Estimated by a model fitted to DFT

Q: What does ML-predicted HSE06 give for the first-neighbour pair formed by I on the O sublattice and the B_Si substitutional defect in HfSiO4 [I41/amd]?
A: The binding energy (positive if they attract) (Fermi level at mid-gap) is 1.82 eV.

Task: estimate the ML-predicted HSE06 result for a vacancy on the sulfur site beside substitutional niobium on the zinc sublattice in zinc-blende ZnS (remark: shallow levels aren't counted).
Answer: transition level above valence band (-1/-2) 3.25 eV

Q: What does ML-estimated HSE06 give for substitutional Na on the Zn site as a nearest neighbour of the N interstitial in B4 ZnO?
A: The energy gain upon Na_Zn(-1) + N_i(+2) → Na_Zn–N_i(+1) is 1.57 eV.

Q: What does ML-estimated HSE06 give for a single Y atom replacing Al and an extra Ni atom between lattice sites side by side in α-Al2O3 (remark: shallow levels aren't counted)?
A: The transition level above valence band (+1/0) is 4.36 eV.

Task: estimate the surrogate HSE06 result for the In_Hf-La_Hf pair in polar orthorhombic HfO2.
Answer: binding energy with the Fermi level at mid-gap -0.09 eV

Task: estimate the ML-estimated HSE06 result for the Li_Si-Sn_Si pair in β-Si3N4 [P63/m] (remark: shallow levels aren't counted).
Answer: transition level below conduction band (0/-1) 4.91 eV

Q: What does ML-estimated HSE06 give for Al on Si's site next to Be on C's site in 3C-SiC?
A: The energy gain upon Al_Si(0) + Be_C(+1) → Al_Si–Be_C(+1) is 1.35 eV.

Task: estimate the surrogate HSE06 result for a C_B substitution paired with a Lu_B substitution in BN [F-43m].
Answer: complex binding energy with E_F at the conduction band's bottom 1.2 eV

Q: What does ML-estimated HSE06 give for the 1NN complex of Cl at a site normally held by Si with interstitial Na in silicon?
A: The charge-neutral pair binding energy is 1.02 eV.

Task: estimate the ML-predicted HSE06 result for an O interstitial beside a Li interstitial in alpha-quartz SiO2 [P3221].
Answer: energy lowering upon pairing, Li_i(+1) + O_i(-1) → Li_i–O_i(0) 1.67 eV

Task: estimate the surrogate HSE06 result for a C_O substitution next to a Ge atom occupying a Ga site in β-Ga2O3.
Answer: fixed-charge binding energy (q = +1) 0.35 eV

Q: What does ML-r2SCAN give for vacancy-assisted Ca on Ga sites (with V_Ga) in charge state +2 in GaSb (zinc-blende)?
A: The activation energy for migration is 1.77 eV.

Q: What does estimated HSE06 give for the nearest-neighbour pair of interstitial Cr and the Pd_Ge substitutional defect in germanium (remark: shallow levels aren't counted)?
A: The 0/-1 level, VBM-referenced is 0.74 eV.

Task: estimate the surrogate HSE06 result for Si on Sn's site next to interstitial F in rutile SnO2.
Answer: pair binding energy at total charge 0 0.76 eV

Task: estimate the ML-HSE06 result for a nearest-neighbor pair of an extra, interstitial Na atom and substitutional La on the Be sublattice in bromellite (BeO) (remark: shallow levels aren't counted).
Answer: transition level above valence band (+2/0) 6.85 eV

Q: What does estimated HSE06 give for La replacing a Mg atom paired with Li in place of one Mg atom in MgO [Fm-3m] (remark: shallow levels aren't counted)?
A: The +1/0 level below the conduction band minimum is 6.44 eV.

Task: estimate the ML-HSE06 result for an interstitial N atom as a nearest neighbour of one Mn atom in an interstitial position in 3C-GaP.
Answer: binding energy (positive if they attract) (Mn_i(+1) + N_i(0) → Mn_i–N_i(+1)) 1.46 eV

Q: What does ML-predicted HSE06 give for the Ca_Mo-Ti_Mo complex in bulk 2H-MoS2 (remark: shallow levels aren't counted)?
A: The energy of the -2/-3 transition above the valence band top is 1.38 eV.

Task: estimate the ML-estimated HSE06 result for Fe(i) in the +2 charge state in rutile TiO2.
Answer: long-range migration barrier 1.54 eV

Task: estimate the ML-predicted HSE06 result for Cl on O's site next to interstitial N in monoclinic ZrO2 [P21/c] (remark: shallow levels aren't counted).
Answer: transition level above valence band (+2/0) 2.35 eV

Task: estimate the ML-HSE06 result for the Ga_Si-Co_i complex in zinc-blende SiGe (an ordered alloy).
Answer: binding energy (positive if they attract) (between neutral defects) 1.44 eV

Task: estimate the ML-estimated r2SCAN result for mobile interstitial W, q = +6 in LaAlO3 (rhombohedral).
Answer: kinetic barrier to long-range diffusion 3.54 eV

Task: estimate the ML-estimated HSE06 result for Ga at a site normally held by O and the Ti_Ge substitutional defect on neighbouring sites in quartz-type GeO2.
Answer: charge-conserving binding energy for Ga_O(+1) + Ti_Ge(0) → Ga_O–Ti_Ge(+1) 0.53 eV

Task: estimate the estimated HSE06 hybrid DFT result for a C dopant on an O site next to vanadium in an interstitial position in bixbyite diindium trioxide [#206].
Answer: pairing energy (C_{O}•••• + vanadiumᵢ•• ⇌ (C_{O}-vanadiumᵢ)••••••, positive means attraction) -2.33 eV

Q: What does surrogate HSE06 give for Mn substituting for Al next to the O_i defect in wurtzite AlN [P63mc]?
A: The stabilization energy of the pair in Mn_Al(-1) + O_i(-2) → Mn_Al–O_i(-3) is -0.75 eV.

Task: estimate the ML-HSE06 result for substitutional P on the Ga site immediately neighbouring substitutional Ga on the N site in wurtzite GaN (remark: shallow levels aren't counted).
Answer: +4/+3 thermodynamic level (from VBM) 0.41 eV

Q: What does ML-predicted HSE06 give for a nearest-neighbor pair of a Cu_W substitution and a Ca_W substitution in 2H-WSe2 (remark: shallow levels aren't counted)?
A: The -2/-3 thermodynamic level (from VBM) is 1.26 eV.

Task: estimate the ML-predicted HSE06 result for Ga on N's site next to interstitial K in orthorhombic Si2N2O.
Answer: complex binding energy with E_F at the valence band's top -0.88 eV

Task: estimate the estimated HSE06 result for Sb on Ga's site next to Sn on Ga's site in zinc-blende GaAs (remark: shallow levels aren't counted).
Answer: +2/+1 level, VBM-referenced 1.28 eV

Task: estimate the ML-estimated HSE06 result for substitutional Zn on the Cd site as a nearest neighbour of one Be atom in place of a host Cd atom in zinc-blende CdTe [F-43m].
Answer: complex binding energy with E_F at the conduction band's bottom 0.04 eV

Task: estimate the ML-predicted HSE06 result for Be on B's site next to interstitial Ni in cubic BAs [F-43m].
Answer: energy gain upon Be_B(-1) + Ni_i(0) + h⁺ → Be_B–Ni_i(0) 0.49 eV

Task: estimate the estimated r2SCAN result for the I interstitial in charge state -1 in InP (zinc-blende).
Answer: rate-limiting migration barrier 0.93 eV